Estimates for ideal, clean interfaces

Formula & Method & Remark & Work per unit area to separate the interface into two free surfaces [J/m²] \\
\hline
film of R$\bar{3}$m Y$_{2}$C(0001) on Cmcm ZrSi$_{2}$(001) & ML-estimated r²SCAN+rVV10 & - & 2.42 \\
Fm-3m NaI(100) on I4/mmm Rb2HgO2(001) & ML-estimated r²SCAN+rVV10 & - & 0.16 \\
Pm-3m HfRu(110) on Pm-3m CsHgF3(110) & ML-estimated r²SCAN+rVV10 & this method failed a lab check: work of separation & 3.38 \\
film of Cmc2$_{1}$ BaZnF$_{4}$(010) on P2$_{1}$2$_{1}$2$_{1}$ BaSiO$_{3}$(001) & ML-estimated r²SCAN+rVV10 & - & 0.57 \\
Fm-3m Rb2Se(110) on Fd-3m Si(110) & ML-estimated r²SCAN+rVV10 & - & 0.82 \\
I4/mmm NbPd3(001) on P63/mmc Ru(0001) & ML-estimated r²SCAN+rVV10 & - & 5.36 \\
film of P2$_{1}$/m TiS$_{3}$(001) on R3m Sb$_{2}$TeSe$_{2}$(0001) & ML-estimated r²SCAN+rVV10 & - & 0.31 \\
Pm-3m Ca3PN(100) on Fm-3m CaS(100) & ML-estimated r²SCAN+rVV10 & - & 0.81 \\
film of Imma BaAg$_{2}$(011) on F$\bar{4}$3m BP(110) & ML-estimated r²SCAN+rVV10 & this method failed a lab check: work of separation & 1.26 \\
film of P6$_{3}$/mmc WB$_{2}$(10$\bar{1}$2) on Pm$\bar{3}$m TiRu(100) & ML-estimated r²SCAN+rVV10 & - & 5.09 \\
film of P4/mmm MnAl(201) on Pm$\bar{3}$m YPt$_{3}$(100) & ML-estimated r²SCAN+rVV10 & - & 4.23 \\
film of Pm$\bar{3}$m TiRu(110) on P4$_{2}$/mnm IrO$_{2}$(110) & ML-estimated r²SCAN+rVV10 & - & 4.94 \\
film of Fm$\bar{3}$m PtSn$_{2}$(111) on P$\bar{4}$m2 AlGaAs$_{2}$(001) [zincblende (100)] & ML-estimated r²SCAN+rVV10 & this method failed a lab check: work of separation & 1.03 \\
P63/mmc Zr2InN(0001) on Fm-3m CdF2(111) & ML-estimated r²SCAN+rVV10 & this method failed a lab check: work of separation & 2.61 \\
P63/mmc Zr2InN(0001) on Pnnm CrB4(001) & ML-estimated r²SCAN+rVV10 & - & 4.66 \\
film of I4/mmm MoSi$_{2}$(101) on P6$_{3}$/mmc Sm(0001) & ML-estimated r²SCAN+rVV10 & - & 3.49 \\